{"formula": "HoGa₃(BO₃)₄", "sg": "#155", "xc": "ML-hybrid DFT (HSE06)", "electronic dielectric constant": 3.20}
{"formula": "Y4Fe6RuAu", "sg": "P63/mmc", "case": "(10-11) surface", "xc": "ML-DFT (r2SCAN)", "vacuum work function [eV]": 3.02}